Estimated by a model fitted to DFT

- Pm-3m ErMg(111) on Fm-3m BaS(100): ML-estimated r2SCAN+rVV10 (remark: this method failed a lab check: work of separation) ideal work of separation 1.02 J m-2